Values estimated by a neural network for known or invented materials (not calculations)

At the ML-HSE06+SOC level, the interface of GaAs1−xPx (x = 0.5) with GaAs1−xSbx (x = 0.4375), strained to GaAs (001) (remark: this method failed a lab check) shows a hole barrier from the first layer into the second of -0.74 eV.

At the ML-r²SCAN level, a VN3/Al2O3 gate stack (remark: a learned potential made the glass; this method failed a lab check) shows an effective work function of 4.19 eV.

According to ML-r²SCAN, amorphous TiO2–BaO–ZrO2 (45 mol% TiO2, 31 mol% BaO, 24 mol% ZrO2) (remark: a learned potential made the glass) has a static dielectric constant of 18.7.

At the ML-r²SCAN level, a-Co0.87B0.07Te0.06 (remark: a learned potential made the glass; the modulus is about 15% above a fully relaxed glass's) shows a Young's modulus of 134 GPa.

At the ML-r2SCAN+rVV10 level, MgMn2P2 (P-3m1, no. 164) shows a hole mass of 0.91 m_e.

According to ML-r²SCAN, PtTi on amorphous HfSiO4 with 2 O/nm² between them (remark: a learned potential made the glass; this method failed a lab check) has an effective work function of 4.32 eV.

According to ML-r2SCAN+rVV10, Pu(N3)Cl4 (P21/c, no. 14) has a bulk modulus of 12.7 GPa.

At the ML-r2SCAN+rVV10 with HSE06 band edges level, tetragonal Cu2CdSiTe4(103) with a rhombohedral NaInSe2(01-12) overlayer shows a valence offset (film less substrate) of -1.41 eV.

According to ML-RPBE, a Cr2IrPt(212) slab (Pmmm, no. 47) has an adsorption energy of S by RPBE of -2.16 eV.

At the ML-r2SCAN+U level, NiAsO4 (C2/c, no. 15) (remark: without LO-TO splitting) shows a highest zone-center phonon frequency of 860 cm-1.

According to ML-r2SCAN+rVV10, a-Al0.51Zr0.27Hf0.22O1.75 (remark: a learned potential made the glass) has a density of 5.52 g/cm³.

According to ML-r2SCANh, LaBiHf2O7 (P3121, no. 152) (remark: without LO-TO splitting) has a highest zone-center phonon frequency of 765 cm-1.

At the ML-r2SCAN with HSE06's shift level, a-Si0.75Al0.2Ge0.05O1.9 (remark: a learned potential made the glass; this method failed a lab check) shows an estimated Tauc gap of 6.17 eV.

At the ML-r²SCAN level, Y0.64Fe0.36 metallic glass (remark: a learned potential made the glass; the modulus is about 15% above a fully relaxed glass's) shows a Young's modulus of 43.1 GPa.

According to ML-HSE, Sr2YAuS5 (P1) has an electronic permittivity of 6.31.

According to ML-r2SCAN+rVV10, KNa2AcBr6 (R3) has a hole mass of 8.8 m_e.